Surrogate-model predictions

m-HfO2, Al_Hf-V_Hf complex / estimated HSE06 (remark: shallow levels aren't counted) / transition level above valence band (-1/-3): 2.05 eV